Estimates, from a fitted model

Columns: ML-estimated hardness H [GPa]; ML-estimated α_L [ppm/K]; ML-estimated bulk modulus K [GPa]; ML-estimated elastic modulus [GPa]; ML-estimated formation enthalpy per atom [eV/atom]
EuYO3 is 8.6 7.8 146 178 -3.73
Lu2Fe2.96Co0.04O7 is 10.0 7.7 157 182 -2.61
Ho6FeTe2 is 3.34 13 60 86 -0.75
Hf2Rh6Al (Fm-3m) is 6.2 9 222 261 -0.91
Zr4MgC3 is 9.0 7.4 146 241 -0.87
CdCu4Sn is 3.91 19 103 122 -0.04
Pt7Sn (Pm-3) is 2.33 10 255 156 -0.20
Mg21Si25 is 4.79 14 63 84 -0.09
YbV2 is 2.69 10 84 70 0.03
NaGaF4 is 2.10 16 51 59 -3.01
Sc2CuS4 is 3.91 10 89 81 -1.66
Pd2Se3Zn is 2.32 10 63 63 -0.49
Cu0.05As1.52P0.38Te2.9 (C2/m) is 1.43 19 30.7 44.2 -0.03
TiRu8 is 5.3 8.0 285 390 -0.13
WN0.752O0.188 is 18.8 6.3 355 370 -0.48
Nd3EuAl4O12 is 14.5 8 191 285 -3.66
AsTe4Cu3 is 2.06 10 55 54 -0.09
HfNbTaBaZrTe5 is 2.69 12 55 82 -0.95
Mn2WC4 is 14.6 7.5 230 342 0.07
C1.6514In1.2976La2 is 3.50 10 66 87 -0.41
VAu7 is 2.09 16 155 89 0.01
AsRuC is 13.7 7.1 205 270 0.14
TbN12 is 1.68 25 19.0 25.8 0.27
BaCuS3Y is 2.85 14 58 80 -1.96
Pt8Co17Cr17Cu8Mn17Ni33 is 2.90 13 162 215 -0.15
Y0.8La1.2O3 is 6.9 10 133 153 -3.82
Tb2CdSn2 is 2.96 14 66 98 -0.71
ZrRe is 4.50 6.5 194 190 -0.33
Sm(PtGe)2 (I4/mmm) is 4.23 12 141 89 -0.93
In0.42Sb1.58Pt is 5.4 11 119 119 -0.47
LiCr0.01Pt0.99F6 is 2.46 23 26.6 37.0 -1.84
Dy7NbSn6O25 is 12.1 7.8 189 231 -2.98